Surrogate-model predictions

Formula, Space group, System, Functional, Result
HfSiO4, I41/amd, Cl on O's site next to Ti on Hf's site, estimated hybrid DFT (HSE06), binding energy (positive if they attract) (Cl_O(-1) + Ti_Hf(-2) → Cl_O–Ti_Hf(-3)) 0.18 eV
monoclinic HfO2, P21/c, Be on Hf's site next to Be on Hf's site, estimated hybrid DFT (HSE06), binding energy (positive if they attract) (Be_Hf(0) + Be_Hf(+1) → Be_Hf–Be_Hf(+1)) 1.69 eV
2H-moly disulfide, -, Ti at the Mo position adjacent to Hf at the Mo position, ML-predicted hybrid DFT (HSE06), binding energy (positive if they attract) (Hf_Mo(-1) + Ti_Mo(0) → Hf_Mo–Ti_Mo(-1)) 0.29 eV
beta-carborundum, -, vacant C site adjacent to Ga at the C position, surrogate hybrid DFT (HSE06), binding energy (positive if they attract) (Ga_C(0) + v_C(+2) → Ga_C–v_C(+2)) 1.36 eV